Read every value below as a machine-learned estimate of what the stated method would give, not as a calculation or measurement. Some random noise has been added.

The segregation energy for substitutional C on the Si site at the junction of Pt3Ga and Si(001) (remark: an idealized interface), according to ML-predicted r2SCAN, is about -0.43 eV.
What does ML-predicted r2SCAN give for the bulk-to-interface segregation energy of As on a host lattice site at the boundary between SiGe(001) and a film of Pt3Si (cementite type) (remark: an idealized interface)? about -0.96 eV.
Method: ML-predicted r2SCAN; property: bulk-to-interface transfer energy (dopant energy at the best interface site minus that in the semiconductor); structure: an extra Ag atom between lattice sites placed at the NbB2 (AlB2 type)-on-Ge(001) interface (remark: an idealized interface); value: -2.1 eV.
This section concerns Bi on the Si sublattice located at the SiGe(110)/K boundary (remark: an idealized interface), whose minimum segregation energy (interface minus semiconductor interior, at the most favourable site) in ML-predicted r2SCAN is -1.33 eV.
Next is one Hf atom in an interstitial position at the interface of Cu on Ge(110) (remark: an idealized interface), where ML-predicted r2SCAN puts the interface segregation energy (referenced to the dopant inside the semiconductor, negative if the best interface site attracts it) at about -2.60 eV.
Entry for the Pt_i defect at the interface that Ge(111) forms with Mo (remark: an idealized interface): ML-predicted r2SCAN segregation energy (energy change on moving the dopant from inside the semiconductor to its most stable interface site) = -2.6 eV.
The ML-predicted r2SCAN functional places the bulk-to-interface transfer energy (dopant energy at the best interface site minus that in the semiconductor) for the Na_i defect placed at the amorphous Ta0.8B0.2O2.3-on-Si3Ge(001) interface (remark: an idealized interface; a learned potential made the glass) at -4.1 eV.
We consider an interface between PtTe2 and Si(110) containing one Co atom in an interstitial position (remark: an idealized interface), for which the ML-predicted r2SCAN segregation energy per dopant atom is -1.87 eV.
Within the ML-predicted r2SCAN approximation, the interface segregation energy (lowest-energy interface site minus semiconductor bulk site) for the Tm/SiGe(001) interface with one vanadium atom in an interstitial position (remark: an idealized interface) takes the value -1.88 eV.
We consider Bi at a site normally held by Si placed at the PdSi-on-Si(110) interface (remark: an idealized interface), for which the ML-predicted r2SCAN segregation energy (dopant energy at the best interface site minus that inside the semiconductor) is -1.1 eV.
At the ML-predicted r2SCAN level, the segregation energy (energy change on moving the dopant from inside the semiconductor to its most stable interface site) for an interface between ErS and Si(111) containing the vanadium interstitial (remark: an idealized interface) is -1.9 eV.
System: one Bi atom in place of a host Si atom at the junction of LaGe (relaxed from COD 7222537) and Si(110) (remark: an idealized interface); functional: ML-predicted r2SCAN; segregation energy (minimum dopant energy over interface sites minus its energy within the semiconductor): about -1.7 eV.
The segregation energy (best interface site versus semiconductor bulk, negative values favour pile-up) for the Au_i defect at the buried interface of YZn-covered Si(001) (remark: an idealized interface), according to ML-predicted r2SCAN, is -2.83 eV.
We consider the Ru_i defect at the interface of Si(111) with an overlayer of Al (fcc) (remark: an idealized interface), for which the ML-predicted r2SCAN interface segregation energy is -2.54 eV.
For the LaOs2 (relaxed from COD 1537874)/Si(111) interface with interstitial O (remark: an idealized interface), ML-predicted r2SCAN gives the segregation energy (minimum dopant energy over interface sites minus its energy within the semiconductor) as -2.0 eV.
For an extra N atom between lattice sites at the interface of Si(001) with an overlayer of GdSi2 (remark: an idealized interface), the ML-predicted r2SCAN solute segregation energy (energy with the dopant at its preferred interface site less that with it in the semiconductor) is -2.89 eV.
